Estimates from a network trained on simulations for possibly hypothetical materials (not calculations).

ML-r²SCAN predicts that ScGa2RhO6 (P-1, no. 2) has a hole mass of 3.9 m_e. ML-r²SCAN+U+rVV10 predicts that RbTlUCl6 (P-31c) has a hole mass of 17.9 m_e. ML-r²SCAN+rVV10 predicts that MgPNS2 (P42/mcm) has a hole mass of 1.26 m_e. ML-r²SCAN predicts that NaTlHgF6 (P4_2nm, no. 102) has a hole mass of 3.01 m_e. ML-r²SCAN+rVV10 gives InRhOF5 (P2, no. 3) a hole mass of 9.8 m_e. ML-r²SCAN+rVV10 gives calcium selenite (Pca2_1, no. 29) a hole mass of 3.3 m_e. ML-r²SCAN gives BaMgO2 (Pna21) a hole mass of 3.9 m_e. ML-r²SCAN, averaged at 300 K, over all directions gives Ba2TeO5 (Pnma, no. 62) a mean hole mass of 4.7 mₑ. ML-r²SCAN gives Ba3IrO6 (C2/m) a hole mass of 3.6 m_e. ML-r²SCAN predicts that KUO3At (P2_1/m, no. 11) has a hole mass of 1.87 m_e. ML-r²SCAN+rVV10 gives Bi2SbAsO8 (P21) a hole mass of 2.38 m_e. ML-r²SCAN predicts that AlCu2As3Pb2O13 (R3m, no. 160) has a hole mass of 7.6 m_e.